Predictions of a model fitted to DFT for real and hypothetical materials

Calculations on amorphous P52Al33La15 oxide with ML-r2SCAN with HSE06's shift (remark: a learned potential made the glass; this method failed a lab check) yield an estimated E_g (Tauc) of 6.88 eV.
With ML-r2SCAN, we obtain for CoDyC (space group P4_2/mmc) a shear modulus of 67 GPa.
With an ML model of the study of adsorption in HSE06 (starting from r2SCAN's structures), we obtain for MoSi(0 1 0) (space group Cmcm) a CO adsorption energy (HSE06) of -1.58 eV.
With ML-r2SCAN+rVV10 with HSE06 band edges, we obtain for monolayer Bi2Te3 on Ru(10-11) (remark: this method failed a lab check) an n-type Schottky barrier of -0.60 eV.
With ML-r2SCAN, we obtain for Y8Ga3Ni8Sb (space group Pmma) a shear modulus of 36.4 GPa.
Calculations on O-site C in ScBO3 (space group R-3c) with ML-r2SCAN with HSE06 band edges (remark: further charges may be stable) yield a (0/1-) acceptor level above the valence band of 3.51 eV.
With ML-HSE06, we obtain for Al4Cu2Te7 (space group C2) an estimated band gap E_g of 2.10 eV.
With ML-r2SCAN, we obtain for PbSrRb2Sb2 (space group I-4) (temperature: 300) a r2SCAN-BTE orientationally averaged lattice thermal conductivity at room temperature in the isotopically pure limit of 0.45 W m-1 K-1.
With ML-r2SCAN+rVV10, we obtain for Ni5ScGe2 (space group Immm) a shear modulus of 69 GPa.
With ML-r2SCAN, we obtain for cobalt-aluminum glass (76 at.% Co and 24 at.% Al) (remark: a learned potential made the glass) a formation energy E_f of -0.07 eV atom⁻¹.
Calculations on CoSb3 (space group I4/mmm) with ML-r2SCAN, quasi-harmonic to first order yield a direction-averaged linear expansion coefficient α_L(300 K) computed with the r2SCAN functional of 10.6 ppm/K.
Calculations on titanium trialuminide (112) on a phosphorus(010) substrate with ML-r2SCAN+rVV10 with HSE06 band edges (remark: this method failed a lab check) yield an n-type Schottky barrier of 0.28 eV.
With an ML model of a dielectric-dependent hybrid + SOC, we obtain for β-Al0.75In0.5Ga0.75O3/β-Al1.5Ga0.5O3 on β-Ga2O3(−201) (remark: this method failed a lab check) an electron barrier from β-Al0.75In0.5Ga0.75O3 into β-Al1.5Ga0.5O3 of 1.01 eV.
With ML-r2SCAN, we obtain for Y3Si5As2RuRh9 (space group P-62m) a plasma energy of 3.01 eV.
With ML-r2SCAN, we obtain for Ca2BaO3 (space group P2_1/m) a m_h* of 1.68 m_e.
With ML-r2SCAN+U and HSE06, we obtain for CrHP2O7·7H2O (space group P-1) an ε_s of 4.87.